These calculated values have been blurred a little, so none is exact.

For a system consisting of the 2D heterostructure WS$_2$/ZrNI (remark: this method failed a lab check: barrier for holes), the approximate r2SCAN+rVV10 with HSE06 band edges barrier height for holes going from ZrNI to WS$_2$ is about 0.2 eV.
According to approximate HSE06, the association energy for neutral defects (positive = bound) for Al on Sc's site next to F on O's site in cubic Sc2O3 (Ia-3) equals about 0.23 eV.
Approximate HSE06 | a hydrogen–fluorine defect pair (H$_{\mathrm{i}}$–F$_{\mathrm{i}}$) in GaN (remark: F_i–H_i can rearrange into a lower defect; F_i can rearrange into a lower defect) | association energy for neutral defects (positive = bound) | 3.94 eV
At the approximate r²SCAN level, the dopant segregation energy (interface minus Si bulk) for indium occupying Ge or Si lattice sites at the interface of Si$_{0.5}$Ge$_{0.5}$ on (111)-oriented silicon (0.65×10¹⁴ cm⁻²) (remark: the alloy is an ordered stand-in) is about -0.2 eV.
The approximate r²SCAN number for the ε(0/-1) − E$_v$ of a tantalum–lutetium defect pair (Ta$_{\mathrm{Hf}}$–Lu$_{\mathrm{Hf}}$) in monoclinic HfO$_2$ is about 4.22 eV.
Q: What is the approximate r²SCAN energy of the lowest-lying structure found with net charge +3 and pair distance 4.56 Å, referenced to the closest pair for a silicon–aluminum defect pair (Si$_{\mathrm{Zn}}$–Al$_{\mathrm{Zn}}$) in ZnO? A: -0.48 eV.
Within the approximate HSE06 approximation, the ε(+2/+1) − E$_v$ for W on Hf's site next to a vacancy of Hf in monoclinic HfO2 (P21/c) (remark: W_Hf–v_Hf(+2) can rearrange into a lower defect; the host may rearrange around W_Hf–v_Hf(+2); a lower state of W_Hf–v_Hf(+2) may be missing; the host may rearrange around W_Hf–v_Hf(+1); W_Hf–v_Hf can rearrange into a lower defect) takes the value about 0.68 eV.
The approximate HSE06 result for the association energy for Fermi energy at the conduction band edge (positive = bound) of a tellurium–cadmium defect pair (Te$_{\mathrm{P}}$–Cd$_{\mathrm{Ga}}$) in GaP is 0.30 eV.
Using approximate HSE06, we find that the migration barrier in the (0 0 1) plane for hydrogen hopping between interstitial positions in rhombohedral YOF (1+ charge state) is 0.32 eV.
